Rough figures, taken from calculations and perturbed at random

{"formula": "o-HfO2", "sg": "Pca21", "case": "Sr_Hf substitutional defect with the V_O defect as its nearest neighbour", "xc": "approximate HSE06", "transition level above valence band (-1/-2) [eV]": 4.75}
{"formula": "ZB GaAs", "case": "Cu on Ga's site next to Ga on As's site", "xc": "approximate HSE06", "remark": "Cu_Ga–Ga_As(+2) can rearrange into a lower defect; Cu_Ga–Ga_As can rearrange into a lower defect", "transition level above valence band (+2/0) [eV]": -0.01}
{"formula": "wurtzite AlN", "case": "Zr_Al-H_i complex", "xc": "approximate HSE06", "remark": "at or just beyond a band edge in HSE06", "position of the -1/-2 level above the VBM [eV]": 5.63}
{"formula": "InGaZnO4", "sg": "P2/m", "case": "Sn_Ga-H_i complex, an ordered alloy", "xc": "approximate HSE06", "location of ε(+2/0) above the valence band edge [eV]": 3.17}